Estimated by a model fitted to DFT

ML-r²SCAN+rVV10 run on Fm-3m HfB12(111) on Fd-3m HfW2(111) finished: separation work = 8.23 J/m2
ML-r²SCAN+rVV10 run on Cmcm ZrGe2(010) on Pnnm Bi2O2S(021) (remark: this method failed a lab check: work of separation) finished: separation work = 1.55 J/m2
ML-r²SCAN+rVV10 run on Pnma SrCaSn(100) on I4/mmm Ba2HfS4(001) finished: separation work = 0.98 J/m2
ML-r²SCAN+rVV10 run on trigonal PtSe₂(0001)/spinel Ag₂MoO₄(111) junction (remark: this method failed a lab check: work of separation) finished: separation work = 0.52 J/m2
ML-r²SCAN+rVV10 run on P4/nmm BaHBr(001) on Pmn21 Te2SO7(010) finished: separation work = 0.24 J/m2
ML-r²SCAN+rVV10 run on hexagonal TiSe(10-10)/hexagonal Pt₂Si₃(0001) junction finished: separation work = 1.34 J/m2
ML-r²SCAN+rVV10 run on hexagonal ScB₂(11-20)/hcp Er(10-10) junction finished: separation work = 3.79 J/m2
ML-r²SCAN+rVV10 run on Fm-3m Rh(100) on C2/m Gd3BiO3(100) (remark: this method failed a lab check: work of separation) finished: separation work = 2.99 J/m2